{"formula": "cubic CdS(100)/monoclinic InNbO4(11-1) heterojunction", "xc": "ML-r²SCAN+rVV10 with HSE06 band edges", "valence offset (film less substrate) [eV]": 1.93}
{"formula": "R-3 ScCl3(0001) on R-3m Ba3As2O8(0001)", "xc": "ML-r²SCAN+rVV10 with HSE06 band edges", "valence offset (film less substrate) [eV]": -3.00}
{"formula": "P63/mmc MoSe2(0001) on P21/c Pb2O3(10-1)", "xc": "ML-r²SCAN+rVV10 with HSE06 band edges", "valence offset (film less substrate) [eV]": 1.01}
{"formula": "monoclinic Cu2SnS3(010)/orthorhombic FeP2(101) heterojunction", "xc": "ML-r²SCAN+rVV10 with HSE06 band edges", "valence offset (film less substrate) [eV]": 0.24}
{"formula": "hexagonal MoS2(0001)/orthorhombic Ag2SO4(001) heterojunction", "xc": "ML-r²SCAN+rVV10 with HSE06 band edges", "valence offset (film less substrate) [eV]": 0.84}
{"formula": "trigonal BaSb2O6(10-11)/cubic SrTiO3(100) heterojunction", "xc": "ML-r²SCAN+rVV10 with HSE06 band edges", "valence offset (film less substrate) [eV]": -1.24}
{"formula": "rock-salt KH(110)/palmierite-type Ba3V2O8(01-12) heterojunction", "xc": "ML-r²SCAN+rVV10 with HSE06 band edges", "valence offset (film less substrate) [eV]": 2.15}
{"formula": "cubic ZnSe(111)B/CsCl-type TlCl(110) heterojunction", "xc": "ML-r²SCAN+rVV10 with HSE06 band edges", "valence offset (film less substrate) [eV]": 0.78}
{"formula": "P-3m1 ZrS2(0001) on F-43m ZnSe(110)", "xc": "ML-r²SCAN+rVV10 with HSE06 band edges", "valence offset (film less substrate) [eV]": -0.78}
{"formula": "hexagonal MoTe2(0001)/cubic ScNiBi(110) heterojunction", "xc": "ML-r²SCAN+rVV10 with HSE06 band edges", "valence offset (film less substrate) [eV]": -0.95}
{"formula": "cubic CuI(110)/anti-Ruddlesden–Popper Ca4Bi2O(001) heterojunction", "xc": "ML-r²SCAN+rVV10 with HSE06 band edges", "valence offset (film less substrate) [eV]": -1.22}
{"formula": "I4/mmm Ba2ZrO4(110) on R-3 MgTiO3(0001)", "xc": "ML-r²SCAN+rVV10 with HSE06 band edges", "valence offset (film less substrate) [eV]": 1.11}
{"formula": "cubic AlAs(110)/tetragonal MgF2(100) heterojunction", "xc": "ML-r²SCAN+rVV10 with HSE06 band edges", "valence offset (film less substrate) [eV]": 6.55}
{"formula": "cubic BaS(100)/rhombohedral Ca2PI(0001) heterojunction", "xc": "ML-r²SCAN+rVV10 with HSE06 band edges", "valence offset (film less substrate) [eV]": 0.69}
{"formula": "α-SrTa2O6(100)/cubic SiGe(110) heterojunction", "xc": "ML-r²SCAN+rVV10 with HSE06 band edges", "valence offset (film less substrate) [eV]": -4.90}
{"formula": "orthorhombic ZnSiN2(010)/tetragonal SnO(001) heterojunction", "xc": "ML-r²SCAN+rVV10 with HSE06 band edges", "valence offset (film less substrate) [eV]": -1.83}
{"formula": "Pm-3m ScF3(110) on C2/c Ta2O5(100)", "xc": "ML-r²SCAN+rVV10 with HSE06 band edges", "valence offset (film less substrate) [eV]": -2.46}
{"formula": "cubic NaCl(100)/RbAgS(010) (Cmcm) heterojunction", "xc": "ML-r²SCAN+rVV10 with HSE06 band edges", "valence offset (film less substrate) [eV]": -2.63}
{"formula": "R-3c Cr2O3(01-12) on Immm LiC(101)", "xc": "ML-r²SCAN+rVV10 with HSE06 band edges", "valence offset (film less substrate) [eV]": 0.83}
{"formula": "P4/nmm LiOH(001) on P21 HfZrO4(001) [ferroelectric hafnia (100)]", "xc": "ML-r²SCAN+rVV10 with HSE06 band edges", "valence offset (film less substrate) [eV]": -0.13}
{"formula": "ε-GaSe(0001)/cubic Li2S(111) heterojunction", "xc": "ML-r²SCAN+rVV10 with HSE06 band edges", "valence offset (film less substrate) [eV]": -0.15}
{"formula": "orthorhombic CaCl2(100)/tetragonal MnO2(100) heterojunction", "xc": "ML-r²SCAN+rVV10 with HSE06 band edges", "valence offset (film less substrate) [eV]": -0.09}
{"formula": "Cmcm SnSe(010) on Immm K2PtS2(001)", "xc": "ML-r²SCAN+rVV10 with HSE06 band edges", "valence offset (film less substrate) [eV]": 0.01}
{"formula": "I41/amd LuVO4(100) on P-4m2 InGaSb2(100) [zincblende (110)]", "xc": "ML-r²SCAN+rVV10 with HSE06 band edges", "valence offset (film less substrate) [eV]": -4.16}
{"formula": "trigonal SrMg2N2(0001)/cubic InAs(110) heterojunction", "xc": "ML-r²SCAN+rVV10 with HSE06 band edges", "valence offset (film less substrate) [eV]": -0.25}
{"formula": "cubic NaCl(100)/cubic CsHgF3(100) heterojunction", "xc": "ML-r²SCAN+rVV10 with HSE06 band edges", "valence offset (film less substrate) [eV]": -0.50}
{"formula": "Fd-3m Lu2Ti2O7(110) on P63mc CdSe(10-10), fit 2", "xc": "ML-r²SCAN+rVV10 with HSE06 band edges", "valence offset (film less substrate) [eV]": -1.91}
{"formula": "orthorhombic CaTiO3(001)/cubic SrN2O6(110) heterojunction, lattice match 2", "xc": "ML-r²SCAN+rVV10 with HSE06 band edges", "valence offset (film less substrate) [eV]": 1.48}
{"formula": "Fd-3m Ge(100) on R-3c AlF3(01-12)", "xc": "ML-r²SCAN+rVV10 with HSE06 band edges", "valence offset (film less substrate) [eV]": 7.04}
{"formula": "I-42m Cu2WS4(001) on P63mc ZnO(0001)B, fit 2", "xc": "ML-r²SCAN+rVV10 with HSE06 band edges", "valence offset (film less substrate) [eV]": -0.70}
{"formula": "hexagonal LaSeF(0001)/trigonal Ag2BaS2(0001) heterojunction", "xc": "ML-r²SCAN+rVV10 with HSE06 band edges", "valence offset (film less substrate) [eV]": 0.34}
{"formula": "rhombohedral NaBiO3(0001)/monoclinic NdNbO4(010) heterojunction", "xc": "ML-r²SCAN+rVV10 with HSE06 band edges", "remark": "4f levels left out", "valence offset (film less substrate) [eV]": -0.22}